Bi3Se4(0001) on a CaF2(110) substrate
functional: ML-r2SCAN+rVV10
remark: this method failed a lab check
W_sep: 0.24 J/m^2

Fm-3m VH2(110) on Fm-3m ZrB12(100), fit 2
functional: ML-r2SCAN+rVV10
remark: this method failed a lab check
W_sep: 3.36 J/m^2

Pnma GdGaO3(110) on P-3m1 BaMg2Sb2(10-11)
functional: ML-r2SCAN+rVV10
remark: this method failed a lab check
W_sep: 1.07 J/m^2

P-6m2 MoC(11-20) on Fd-3m ZnGa2O4(110)
functional: ML-r2SCAN+rVV10
remark: this method failed a lab check
W_sep: 2.28 J/m^2

HoAs(100) on a NbRuSb(100) substrate
functional: ML-r2SCAN+rVV10
remark: this method failed a lab check
W_sep: 1.84 J/m^2

Mg(0001) on a TiSb2(112) substrate
functional: ML-r2SCAN+rVV10
remark: this method failed a lab check
W_sep: 1.33 J/m^2

Mo(110) on a MnAs(10-10) substrate
functional: ML-r2SCAN+rVV10
remark: this method failed a lab check
W_sep: 3.10 J/m^2

Fm-3m CaF2(110) on R-3m NiCl2(0001)
functional: ML-r2SCAN+rVV10
remark: this method failed a lab check
W_sep: 0.23 J/m^2

CuSe2(010) on a Bi2O2Te(103) substrate
functional: ML-r2SCAN+rVV10
remark: this method failed a lab check
W_sep: 0.49 J/m^2

CaPtO3(110) on a Li3Sb(100) substrate, fit 3
functional: ML-r2SCAN+rVV10
remark: this method failed a lab check
W_sep: 2.86 J/m^2

Gd3GaO6(110) on a SrAgP(0001) substrate
functional: ML-r2SCAN+rVV10
remark: this method failed a lab check
W_sep: 1.10 J/m^2

Cmcm ZrSi2(010) on Fm-3m Cs2SnCl6(100)
functional: ML-r2SCAN+rVV10
remark: this method failed a lab check
W_sep: 0.50 J/m^2

F-43m InAs(110) on Pm-3n V3Sb(110)
functional: ML-r2SCAN+rVV10
remark: this method failed a lab check
W_sep: 3.47 J/m^2

RbCl(100) on a Rb2Se(111) substrate
functional: ML-r2SCAN+rVV10
remark: this method failed a lab check
W_sep: 0.22 J/m^2

ZnSnF6(11-20) on a FeP2(101) substrate
functional: ML-r2SCAN+rVV10
remark: this method failed a lab check
W_sep: 0.94 J/m^2

P21/m HfSe3(001) on Pm-3m KZnF3(110), fit 2
functional: ML-r2SCAN+rVV10
remark: this method failed a lab check
W_sep: 0.25 J/m^2

AgAlSe2(110) on a cubic C(100) substrate
functional: ML-r2SCAN+rVV10
remark: this method failed a lab check
W_sep: 1.88 J/m^2

hexagonal MoS2(0001) on a Rb2PtS2(011) substrate
functional: ML-r2SCAN+rVV10
remark: this method failed a lab check
W_sep: 0.39 J/m^2

C2/m As2Te3(100) on R-3m Bi2Se3(0001)
functional: ML-r2SCAN+rVV10
remark: this method failed a lab check
W_sep: 0.26 J/m^2

AlGaN2(100) [wurtzite (11-20)] on a KMnF3(110) substrate
functional: ML-r2SCAN+rVV10
remark: this method failed a lab check
W_sep: 1.70 J/m^2

MoP(10-10) on a tetragonal YSi2(001) substrate
functional: ML-r2SCAN+rVV10
remark: this method failed a lab check
W_sep: 2.05 J/m^2

P4/nmm NdSF(001) on P-62m CaP(10-10), fit 2
functional: ML-r2SCAN+rVV10
remark: this method failed a lab check
W_sep: 1.01 J/m^2

MgPd(100) on a CaP(10-10) substrate
functional: ML-r2SCAN+rVV10
remark: this method failed a lab check
W_sep: 2.34 J/m^2

NbSi2(10-10) on a Pt2Ge3(100) substrate
functional: ML-r2SCAN+rVV10
remark: this method failed a lab check
W_sep: 3.15 J/m^2

TiW(100) [bcc (100)] on a BaS(100) substrate
functional: ML-r2SCAN+rVV10
remark: this method failed a lab check
W_sep: 1.15 J/m^2

AlN(10-10) on a Ti2O3(11-20) substrate
functional: ML-r2SCAN+rVV10
remark: this method failed a lab check
W_sep: 2.14 J/m^2

SrPd5(10-10) on a NdOBr(001) substrate
functional: ML-r2SCAN+rVV10
remark: this method failed a lab check
W_sep: 0.62 J/m^2

P-3m1 Pr2O2S(01-11) on Fm-3m PbSe(100)
functional: ML-r2SCAN+rVV10
remark: this method failed a lab check
W_sep: 0.61 J/m^2

Rb2S3(110) on a V5Si3(101) substrate
functional: ML-r2SCAN+rVV10
remark: this method failed a lab check
W_sep: 2.04 J/m^2

NbC(100) on an Ir4Si5(001) substrate
functional: ML-r2SCAN+rVV10
remark: this method failed a lab check
W_sep: 2.38 J/m^2

ScS(100) on an Ag3PS4(100) substrate
functional: ML-r2SCAN+rVV10
remark: this method failed a lab check
W_sep: 0.91 J/m^2

WSi2(110) on an AgTcO4(001) substrate
functional: ML-r2SCAN+rVV10
remark: this method failed a lab check
W_sep: 1.88 J/m^2